Values estimated by a neural network for materials that may not exist:

SeO2 homobilayer | ML-r2SCAN+rVV10 (remark: this method failed a lab check) | work of separation 0.34 J/m²
LuAgP2S6 homobilayer | ML-r2SCAN+rVV10 (remark: this method failed a lab check) | work of separation 0.24 J/m²